| Crystal | Space group | Method | Remark | Result |
|---|---|---|---|---|
| amorphous B-N (27 at.% N, balance B, mass density 2.935 g cm⁻³) | - | ML-r2SCAN+rVV10 | a learned potential made the glass | ΔE_form -0.31 eV atom⁻¹ |
| C17H15NO2S | P-1 | ML-r2SCAN+rVV10 | - | hole mass 9.7 m₀ |
| ScGe on BP(110) | - | ML-r²SCAN | - | energy per unit interface area 0.63 J/m^2 |
| amorphous ZrLaON (28 at.% Zr, 8.8 at.% La, 51.2 at.% O and 12 at.% N) | - | ML-r²SCAN | a learned potential made the glass | total dielectric constant (electronic + ionic) 26.2 |